Estimates for ideal, clean interfaces

formula & functional & remark & interface separation energy [J/m2] \\
\hline
orthorhombic CaAg(001) on orthorhombic CsPbBr$_3$(010) & estimated r²SCAN+rVV10 & this method failed a lab check: work of separation & 1.4 \\